Estimated by a model fitted to DFT

formula & method & remark & separation work [J m-2] \\
\hline
Pm-3m TiTc(111) on P63/mmc BaAgP(0001) & ML-predicted r2SCAN+rVV10 & this method failed a lab check: work of separation & 1.84 \\